Surrogate-model predictions

Formula	Method	Remark	W$_{sep}$ [J/m^2]
cubic Nb$_3$Au(110) deposited on tetragonal SrGa$_4$(101)	surrogate r2SCAN+rVV10	-	3.3
tetragonal MnPt(110) deposited on rhombohedral RbYS$_2$(0001)	surrogate r2SCAN+rVV10	this method failed a lab check: work of separation	0.4